Hf2CrO4(VO4)2 in Pbcn / ML-r2SCAN + SOC / r2SCAN gap with the coupling 2.64 eV
Ca3InAs3 in Pnma / ML-r2SCAN + SOC / r2SCAN gap with the coupling 0.91 eV
Cr7H9BrN4O2 in P-1 / ML-r2SCAN + SOC / r2SCAN gap with the coupling 0.75 eV
N28H8F10Se4 in P-1 / ML-r2SCAN + SOC / r2SCAN gap with the coupling 2.24 eV
CsCu2IBi2 in P2_1/m / ML-r2SCAN + SOC / r2SCAN gap with the coupling 0.36 eV
Pb4Te2SeS in P2/m / ML-r2SCAN + SOC / r2SCAN gap with the coupling 0.08 eV
Li2CdCaI6 in I2_13 / ML-r2SCAN + SOC / r2SCAN gap with the coupling 2.86 eV
Sr2Cu2SnSF2 in P4mm / ML-r2SCAN + SOC / r2SCAN gap with the coupling 0.37 eV